Values estimated by a neural network for known or invented materials.

compound & theory & estimated first layer's gap [eV] \\
\hline
CdS₀.₂₅Se₀.₇₅/Hg₀.₂₅Cd₀.₇₅Se heterojunction, coherently strained to (001)-oriented Zn₀.₅₆₂₅Mg₀.₄₃₇₅Te & ML-HSE06 with spin–orbit coupling & 1.38 \\
InP/In₀.₅Al₀.₅As₀.₇₅P₀.₂₅ heterojunction, coherently strained to (110)-oriented In₀.₅₆₂₅Ga₀.₄₃₇₅Sb & ML-HSE06 with spin–orbit coupling & 0.323 \\
In₀.₇₅Al₀.₁₂₅Ga₀.₁₂₅As/In₀.₅Al₀.₅As heterojunction, coherently strained to (001)-oriented In₀.₆₂₅Al₀.₃₇₅As & ML-HSE06 with spin–orbit coupling & 0.64 \\
In₀.₁₈₇₅Al₀.₈₁₂₅N/In₀.₂₅Al₀.₇₅N heterojunction, coherently strained to (0001)-oriented AlN & ML-HSE06 with spin–orbit coupling & 3.65 \\